Estimates, from a fitted model

Li5YCuBi3 (room temperature) — ML-estimated lattice thermal conductivity: 1.72 W/(m K)

MnPtIn (room temperature) — ML-estimated lattice thermal conductivity: 4.88 W/(m K)